Estimates from a network trained on simulations for materials that may not exist (not first-principles results).

Calculations on Ca(111) on AlF3(01−12) (rhombohedral trifluoride structure) with ML-r2SCAN+rVV10 (remark: this method failed a lab check) yield an ideal work of separation (W_sep) of 1.39 J/m^2. With ML-r2SCAN, we obtain for amorphous As78Al19Ta3 oxide (remark: a learned potential made the glass) a predicted band gap including tail states of 3.44 eV. With ML-r2SCAN on a learned potential's paths, we obtain for Os vacancy (V(Os)) diffusion in OsU2C2 [No. 139] (path: the easiest) an activation energy for migration of 2.51 eV. Calculations on a-Al0.26Ge0.25Sb0.18Se0.31 with ML-HSE06 (remark: a learned potential made the glass) yield a predicted Eg excluding tail states of 1.92 eV. With ML-r2SCAN, we obtain for the bismuth–platinum anti-site defect pair in Bi3Pt [No. 11] (charge: 0) a formation energy of a pair of neighbouring anti-site defects of 1.94 eV. Calculations on amorphous Nb51Sc49 oxide with ML-r2SCAN with HSE06's shift (remark: a learned potential made the glass; this method failed a lab check) yield a predicted optical band gap (Tauc) of 4.39 eV. Calculations on the lanthanum (111)/lanthanum oxyorthosilicate (100) interface with ML-r2SCAN+rVV10 (remark: this method failed a lab check) yield an ideal work of separation (W_sep) of 1.31 J/m^2. Calculations on the (331) surface of Si6Ru7Al16 [Fm-3m] with ML-r2SCAN yield a DFT-r2SCAN H2O adsorption energy of -0.88 eV. Calculations on SnReO4Cl [Pmn21] with ML-r2SCAN+rVV10 yield a modulus of rigidity (G) of 13.1 GPa. With ML-r2SCAN, we obtain for neutral V(Sc) in Ir2ScCa [No. 123] (Sc-rich limit) a formation energy of 4.94 eV. Calculations on WRh3/AlGaN2 (000-1) with ML-r2SCAN with HSE06 band edges (remark: this method failed a lab check) yield an n-SBH of 2.18 eV. With an ML model of the study of adsorption in HSE06+D4 (starting from r2SCAN's structures), we obtain for the (10-11) surface of Sc7B8N2H2 [R3m] an energy of adsorption of hydrogen from D4-corrected HSE06 of -1.28 eV.